Compound; Space group; Theory; Result
Rh2InSc6La3N12; P-3m1, No. 164; ML-r2SCAN meta-GGA; E_coh 5.9 eV atom⁻¹
Pa2SrN4; Cmcm, No. 63; ML-r²SCAN shifted to the HSE06 gap; direct absorption onset at α = 10 μm⁻¹ 3.2 eV
Cs4GeSe4; Cc, No. 9; ML-r²SCAN+rVV10; Debye velocity 1.3 km s⁻¹
Ga2CsI3; I4/mmm, No. 139; ML-r²SCAN+rVV10 shifted to the HSE06 gap; optical anisotropy Δn (589 nm) 0.3